ML estimates for materials that may not exist.

ML-r2SCAN+rVV10 predicts that neutral V_{O} in Ba2Bi2O2Te3 (C2/m) (oxygen chemical potential at its upper limit) has a net moment change of 0.00 μB.
ML-r2SCAN+U gives a neutral Ni vacancy in NiAs2O6 (P42/mnm) (Ni-rich) a net moment change of 0.40 μB.
ML-DFT (r2SCAN) gives neutral V_{O} in CuIn2WO4 (P4/nmm) (oxygen chemical potential at its upper limit) a net moment change of 0.01 μB.
ML-DFT (r2SCAN) predicts that neutral V_{Al} in PtAl (P213) (aluminum chemical potential at its upper limit) has a net moment change of 0.00 μB.
ML-DFT (r2SCAN) predicts that neutral V_{Pd} in Pd2In3Sn (Pn-3m) (palladium chemical potential at its upper limit) has a net moment change of 0.01 μB.
ML-DFT (r2SCAN) gives neutral V_{Si} in Sr5Si4 (Pnma) (silicon chemical potential at its upper limit) a net moment change of 0.01 μB.
ML-DFT (r2SCAN) predicts that neutral V_{P} in SbO(PO4) (P212121) (phosphorus chemical potential at its upper limit) has a net moment change of 1.00 μB.
ML-DFT (r2SCAN) predicts that neutral V_{O} in Sc4CuO7 (C2/m) (oxygen chemical potential at its upper limit) has a net moment change of 0.06 μB.
ML-DFT (r2SCAN) gives neutral V_{N} in InAl3N4 (Pmn21) (nitrogen chemical potential at its upper limit) a net moment change of 0.74 μB.
ML-DFT (r2SCAN) predicts that a neutral Cr vacancy in BeCr2S4 (C2/m) (Cr-rich) has a net moment change of 2.16 μB.
ML-DFT (r2SCAN) predicts that a neutral Li vacancy in Li6Sn6HCl18 (P1) (Li-rich) has a net moment change of 0.88 μB.
ML-DFT (r2SCAN) predicts that neutral V_{O} in Ti13Ir8Sn3O4 (R-3m) (oxygen chemical potential at its upper limit) has a net moment change of 0.01 μB.
ML-DFT (r2SCAN) predicts that a neutral Se vacancy in Sr2Lu2AgSeF9 (Cmmm) (Se-rich) has a net moment change of -0.01 μB.
ML-DFT (r2SCAN) gives neutral V_{Rh} in HfRhGe (I4/mmm) (rhodium chemical potential at its upper limit) a net moment change of -0.01 μB.
ML-DFT (r2SCAN) gives neutral V_{Cu} in Cu2InAl (Fm-3m) (copper chemical potential at its upper limit) a net moment change of 0.01 μB.
ML-DFT (r2SCAN) gives neutral v_{Ga} in Zr6VGa2 (P-62m) (gallium chemical potential at its upper limit) a net moment change of 0.00 μB.
ML-DFT (r2SCAN) predicts that neutral V_{Ga} in Zr11Ga10 (I4/mmm) (gallium chemical potential at its upper limit) has a net moment change of 0.00 μB.
ML-r2SCAN+rVV10 gives neutral V_{Se} in CdBSbSe (R3m) (selenium chemical potential at its upper limit) a net moment change of 0.00 μB.
ML-DFT (r2SCAN) predicts that neutral V_{Te} in YTeF (P4/nmm) (tellurium chemical potential at its upper limit) has a net moment change of 0.00 μB.
ML-DFT (r2SCAN) predicts that neutral V_{Si} in HfZrSi (P-62m) (silicon chemical potential at its upper limit) has a net moment change of 0.00 μB.
ML-DFT (r2SCAN) predicts that a neutral In vacancy in Bi7InO12 (P-1) (In-rich) has a net moment change of 1.10 μB.
ML-DFT (r2SCAN) gives neutral V_{O} in La2ScPbO (P4/mmm) (oxygen chemical potential at its upper limit) a net moment change of 0.01 μB.
ML-DFT (r2SCAN) predicts that neutral V_{Mg} in MgSnP2 (I-42d) (magnesium chemical potential at its upper limit) has a net moment change of 0.01 μB.
ML-DFT (r2SCAN) predicts that neutral V_{Sr} in SrCuGe4O10 (P4/ncc) (strontium chemical potential at its upper limit) has a net moment change of 0.04 μB.
ML-DFT (r2SCAN) gives neutral V_{Ga} in SrGa4O7 (P63/m) (gallium chemical potential at its upper limit) a net moment change of 0.98 μB.
ML-DFT (r2SCAN) predicts that a neutral Sn vacancy in CoSn4 (P3121) (Sn-rich) has a net moment change of 0.00 μB.
ML-DFT (r2SCAN) gives neutral V_{Ge} in MnGe (I4/mmm) (germanium chemical potential at its upper limit) a net moment change of 0.74 μB.
ML-r2SCAN+rVV10 gives neutral V_{Be} in Cd3BeTe4 (I-42m) (beryllium chemical potential at its upper limit) a net moment change of 0.00 μB.
ML-r2SCAN+U predicts that neutral v_{V} in CoTi2O2(VO4)2 (P21/c) (vanadium chemical potential at its upper limit) has a net moment change of -0.41 μB.
ML-DFT (r2SCAN) gives neutral V_{N} in P6WN12 (R-3) (nitrogen chemical potential at its upper limit) a net moment change of 0.97 μB.
ML-DFT (r2SCAN) predicts that a neutral Bi vacancy in Bi8AsP7Os8 (P4/nmm) (Bi-rich) has a net moment change of 0.00 μB.
ML-r2SCAN+U predicts that neutral v_{V} in Mn3(VO4)2 (P21/c) (vanadium chemical potential at its upper limit) has a net moment change of 1.10 μB.